A fitted model's guesses.

Within ML-r2SCAN+rVV10, SnCa₅S₆ (C2/m, #12) is found to have an electron effective mass m* of 0.5 m_0.
ZrSi₂N₄ (P6₁22, #178) was studied in ML-DFT-r2SCAN, where its electron effective mass m* equals 1.0 m_0.
V3In2RhO12 (C2/m) was studied in ML-r2SCAN+U, where its electron effective mass m* equals 2.7 m_0.
Be₂ZnMgTe₄ (I4̄, #82) was studied in ML-DFT-r2SCAN, where its electron effective mass m* equals 0.4 m_0.
K4Gd10O15(OH)4 (C2/c) was studied in ML-DFT-r2SCAN, where its electron effective mass m* equals 2.1 m_0.
Within ML-r2SCAN+U+rVV10, Mg₃Mn₂H₁₂C₆N₈O₁₈ (Pc, #7) is found to have an electron effective mass m* of 16 m_0.
K₅RbH₆ (C2/m, #12) was studied in ML-r2SCAN+rVV10, where its electron effective mass m* equals 0.6 m_0.
In₂Li₄KCsS₆ (Pc, #7) was studied in ML-DFT-r2SCAN, where its electron effective mass m* equals 0.4 m_0.
MgSn2O5 (C2/c) was studied in ML-DFT-r2SCAN, where its electron effective mass m* equals 0.3 m_0.
aluminium antimonide (P4̄2₁m, #113) was studied in ML-r2SCAN+rVV10, where its electron effective mass m* equals 0.3 m_0.
La₃PO₆ (Cmc2₁, #36) was studied in ML-DFT-r2SCAN, where its electron effective mass m* equals 3 m_0.
YBiOS2 (P4/nmm) was studied in ML-r2SCAN+rVV10, where its electron effective mass m* equals 0.19 m_0.
Sn₃Al₂CaS₇ (R3, #146) was studied in ML-DFT-r2SCAN, where its electron effective mass m* equals 1.2 m_0.
NpIn₂Cs₂Se₆ (C2/m, #12) was studied in ML-r2SCAN+rVV10, where its electron effective mass m* equals 4 m_0.
Ag₂Rb₄SbAs (P2₁2₁2₁, #19) was studied in ML-r2SCAN+rVV10, where its electron effective mass m* equals 0.4 m_0.
Within ML-r2SCAN+rVV10, Dy₅S₄F₇ (I4/mmm, #139) is found to have an electron effective mass m* of 0.5 m_0.
K2CuBr2I2 (Cmce) was studied in ML-r2SCAN+rVV10, where its electron effective mass m* equals 3 m_0.
CsRb3Zn4Ag4Cl16 (P21/m) was studied in ML-r2SCAN+rVV10, where its electron effective mass m* equals 0.4 m_0.
Within ML-r2SCAN+rVV10, C₅HN₇ (P2₁/c, #14) is found to have an electron effective mass m* of 5 m_0.
Cs4RbF5 (I4/m) was studied in ML-DFT-r2SCAN, where its electron effective mass m* equals 0.4 m_0.
Within ML-DFT-r2SCAN, SnTiF₆ (C2/c, #15) is found to have an electron effective mass m* of 11 m_0.
Within ML-DFT-r2SCAN, Fe₃AsO₇ (C222₁, #20) is found to have an electron effective mass m* of 6 m_0.
Al5Ga5Te3P6S3 (Immm) was studied in ML-DFT-r2SCAN, where its electron effective mass m* equals 0.4 m_0.
Within ML-r2SCAN+rVV10, Mg₄KSbAs₂ (P4/mmm, #123) is found to have an electron effective mass m* of 0.3 m_0.